Machine-learning estimates for materials that may not exist (not simulated directly):

Compound, Theory, Remark, Schottky barrier height for electrons [eV]
cubic YMg(100) contact to cubic AlSb(110), ML-r²SCAN+rVV10 with HSE06 band edges, this method failed a lab check, 0.88
cubic FeCo(110) contact to cubic CdTe(100), ML-r²SCAN+rVV10 with HSE06 band edges, this method failed a lab check, 0.59
bcc Cr(111) contact to hexagonal CaP(10-10), ML-r²SCAN+rVV10 with HSE06 band edges, this method failed a lab check, 0.28
Im-3m Mo(100) on P63/mmc WS2(0001), ML-r²SCAN+rVV10 with HSE06 band edges, this method failed a lab check, 0.66
fcc Cu(111) contact to tetragonal AgAuF4(101), ML-r²SCAN+rVV10 with HSE06 band edges, this method failed a lab check, 0.98
hexagonal MgB2(0001) contact to rhombohedral MoS2(0001), ML-r²SCAN+rVV10 with HSE06 band edges, this method failed a lab check, 0.64
cubic NbN(100) contact to tetragonal AlInP2(112) [zincblende (110)], ML-r²SCAN+rVV10 with HSE06 band edges, this method failed a lab check, 1.17
hexagonal Ti(0001) contact to hexagonal K3As(0001), ML-r²SCAN+rVV10 with HSE06 band edges, this method failed a lab check, -0.13
orthorhombic CuSe2(010) contact to hexagonal BN(0001), ML-r²SCAN+rVV10 with HSE06 band edges, this method failed a lab check, 3.84
"hexagonal LaZn5(0001) contact to hexagonal WS2(0001), coincidence cell 2", ML-r²SCAN+rVV10 with HSE06 band edges, this method failed a lab check, 0.50
P42/mnm IrO2(100) on Fm-3m NaBr(100), ML-r²SCAN+rVV10 with HSE06 band edges, this method failed a lab check, 2.51
tetragonal TiH2(101) contact to hexagonal AgCoO2(0001), ML-r²SCAN+rVV10 with HSE06 band edges, this method failed a lab check, 1.51
Cmcm HfTe5(010) on P-3m1 Pr2O2Se(0001), ML-r²SCAN+rVV10 with HSE06 band edges, this method failed a lab check; 4f levels left out, 2.54
Pm-3m LaCd(100) on Pna21 CdP2(010), ML-r²SCAN+rVV10 with HSE06 band edges, this method failed a lab check, 0.93
P6222 NbSi2(0001) on F-43m ZnSe(110), ML-r²SCAN+rVV10 with HSE06 band edges, this method failed a lab check, 0.85
hexagonal MoN(11-20) contact to B3 BeTe(110), ML-r²SCAN+rVV10 with HSE06 band edges, this method failed a lab check, 1.47